Surrogate-model predictions for known or invented materials (not calculations).

[ML-r2SCAN+rVV10 with HSE06 band edges] SbSiTe3 (space group R-3, No. 148), I(Te), optimal growth conditions for forming the defect (remark: further charges may be stable): defect formation energy ΔH_D,q (q = +1, E_F = E_V) = 0.8 eV
[ML-r2SCAN with HSE06 band edges] dicobalt trioxide (space group Ia-3, No. 206), N(O), optimal growth conditions for forming the defect (remark: further charges may be stable): defect formation energy ΔH_D,q (q = +1, E_F = E_V) = 1.7 eV
[ML-r2SCAN with HSE06 band edges] kesterite SnBeCu2Se4, H(i), optimal growth conditions for forming the defect (remark: further charges may be stable): defect formation energy ΔH_D,q (q = +1, E_F = E_V) = 1.1 eV
[ML-r2SCAN+rVV10 with HSE06 band edges] TmCdSbSe (space group R3m, No. 160), Se(Sb), optimal growth conditions for forming the defect (remark: further charges may be stable): defect formation energy ΔH_D,q (q = +1, E_F = E_V) = 0.3 eV
[ML-r2SCAN with HSE06 band edges] zinc diphosphide (space group P43212, No. 96), N(P), optimal growth conditions for forming the defect (remark: further charges may be stable): defect formation energy ΔH_D,q (q = +1, E_F = E_V) = 1.8 eV
[ML-r2SCAN+rVV10 with HSE06 band edges] strontium monotelluride (space group Fm-3m, No. 225), H(i), optimal growth conditions for forming the defect (remark: further charges may be stable): defect formation energy ΔH_D,q (q = +1, E_F = E_V) = 1.1 eV
[ML-r2SCAN with HSE06 band edges] BeHgSe2 (space group I-42d, No. 122), Ga(Be), optimal growth conditions for forming the defect (remark: further charges may be stable): defect formation energy ΔH_D,q (q = +1, E_F = E_V) = -1.0 eV
[ML-r2SCAN+rVV10 with HSE06 band edges] CdZn6TeS6 (space group P-1, No. 2), V(S), optimal growth conditions for forming the defect (remark: further charges may be stable): defect formation energy ΔH_D,q (q = +1, E_F = E_V) = 1.1 eV
[ML-r2SCAN with HSE06 band edges] AlSr2BaO4F (space group I4/mcm, No. 140), N(O), optimal growth conditions for forming the defect (remark: further charges may be stable): defect formation energy ΔH_D,q (q = +1, E_F = E_V) = 0.3 eV
[ML-r2SCAN with HSE06 band edges] Y3SnS4F5 (space group Pnma), S on F's site, in the growth that favours it most (remark: further charges may be stable): defect formation energy ΔH_D,q (q = +1, E_F = E_V) = 1.0 eV
[ML-r2SCAN+rVV10 with HSE06 band edges] Ba3Sn2P4 (space group P21/c), interstitial H, in the growth that favours it most (remark: further charges may be stable): defect formation energy ΔH_D,q (q = +1, E_F = E_V) = 0.2 eV
[ML-r2SCAN with HSE06 band edges] scandium sesquioxide (space group Ia-3, No. 206), Ni(Sc), optimal growth conditions for forming the defect (remark: further charges may be stable): defect formation energy ΔH_D,q (q = +1, E_F = E_V) = 0.2 eV
[ML-r2SCAN+rVV10 with HSE06 band edges] Sb8Se3S9 (space group P-1, No. 2), Te(Sb), optimal growth conditions for forming the defect (remark: further charges may be stable): defect formation energy ΔH_D,q (q = +1, E_F = E_V) = -0.4 eV
[ML-r2SCAN with HSE06 band edges] disilicon dinitride oxide (space group Cmc21, No. 36), C(N), optimal growth conditions for forming the defect (remark: further charges may be stable): defect formation energy ΔH_D,q (q = +1, E_F = E_V) = 1.7 eV
[ML-r2SCAN+rVV10 with HSE06 band edges] ScInS3 (space group Cmc21), Cr on Sc's site, in the growth that favours it most (remark: further charges may be stable): defect formation energy ΔH_D,q (q = +1, E_F = E_V) = 0.4 eV
[ML-r2SCAN with HSE06 band edges] Hf2N2Se (space group Immm), Hf vacancy, in the growth that favours it most (remark: further charges may be stable): defect formation energy ΔH_D,q (q = +1, E_F = E_V) = 6.1 eV
[ML-r2SCAN with HSE06 band edges] ZnBeSi2P4 (space group I-4, No. 82), As(Si), optimal growth conditions for forming the defect (remark: further charges may be stable): defect formation energy ΔH_D,q (q = +1, E_F = E_V) = -0.1 eV
[ML-r2SCAN with HSE06 band edges] Ca3MgS4 (space group I-42m, No. 121), H(i), optimal growth conditions for forming the defect (remark: further charges may be stable): defect formation energy ΔH_D,q (q = +1, E_F = E_V) = -0.5 eV
[ML-r2SCAN with HSE06 band edges] Sn7HfCa14Sr2O32 (space group I4/mmm, No. 139), V(Ca), optimal growth conditions for forming the defect (remark: further charges may be stable): defect formation energy ΔH_D,q (q = +1, E_F = E_V) = 3.2 eV
[ML-r2SCAN with HSE06 band edges] Ca2Ge3O8 (space group C2/m, No. 12), Ir(Ge), optimal growth conditions for forming the defect (remark: further charges may be stable): defect formation energy ΔH_D,q (q = +1, E_F = E_V) = -1.4 eV
[ML-r2SCAN with HSE06 band edges] Zn2GeSiP4 (space group I-4, No. 82), Te(Ge), optimal growth conditions for forming the defect (remark: further charges may be stable): defect formation energy ΔH_D,q (q = +1, E_F = E_V) = 1.5 eV
[ML-r2SCAN+rVV10 with HSE06 band edges] V2NpNa3S6 (space group C2/m, No. 12), Ti(Na), optimal growth conditions for forming the defect (remark: further charges may be stable): defect formation energy ΔH_D,q (q = +1, E_F = E_V) = -0.2 eV
[ML-r2SCAN with HSE06 band edges] AgZn2GaS4 (space group I-42m), Sr on Ag's site, in the growth that favours it most (remark: further charges may be stable): defect formation energy ΔH_D,q (q = +1, E_F = E_V) = 0.4 eV
[ML-r2SCAN with HSE06 band edges] FeTiCu2O4 (space group P-3m1, No. 164), Cl(O), optimal growth conditions for forming the defect (remark: further charges may be stable): defect formation energy ΔH_D,q (q = +1, E_F = E_V) = 1.5 eV
[ML-r2SCAN with HSE06 band edges] Rh2O3(II)-type gallium sesquioxide, V(Ga), optimal growth conditions for forming the defect (remark: further charges may be stable): defect formation energy ΔH_D,q (q = +1, E_F = E_V) = 4.3 eV
[ML-r2SCAN+rVV10 with HSE06 band edges] Tl2Te3 (space group Pnma), Cl on Te's site, in the growth that favours it most (remark: further charges may be stable): defect formation energy ΔH_D,q (q = +1, E_F = E_V) = 0.2 eV
[ML-r2SCAN+rVV10 with HSE06 band edges] MoW2Se6 (space group P-6m2, No. 187), V(W), optimal growth conditions for forming the defect (remark: further charges may be stable): defect formation energy ΔH_D,q (q = +1, E_F = E_V) = 3.5 eV
[ML-r2SCAN with HSE06 band edges] Zn4Se3S (space group P-43m), Ga on Zn's site, in the growth that favours it most (remark: further charges may be stable): defect formation energy ΔH_D,q (q = +1, E_F = E_V) = -1.3 eV
[ML-r2SCAN with HSE06 band edges] YSi3N5 (space group P212121), S on N's site, in the growth that favours it most (remark: further charges may be stable): defect formation energy ΔH_D,q (q = +1, E_F = E_V) = -0.4 eV
[ML-r2SCAN with HSE06 band edges] MgLi2Si (space group P-43m, No. 215), Li(i), optimal growth conditions for forming the defect (remark: further charges may be stable): defect formation energy ΔH_D,q (q = +1, E_F = E_V) = 1.1 eV
[ML-r2SCAN with HSE06 band edges] Hf3SnO8 (space group Immm, No. 71), F(O), optimal growth conditions for forming the defect (remark: further charges may be stable): defect formation energy ΔH_D,q (q = +1, E_F = E_V) = -2.7 eV
[ML-r2SCAN+rVV10 with HSE06 band edges] ZnCdTe2 (space group P3m1, No. 156), H(i), optimal growth conditions for forming the defect (remark: further charges may be stable): defect formation energy ΔH_D,q (q = +1, E_F = E_V) = 1.2 eV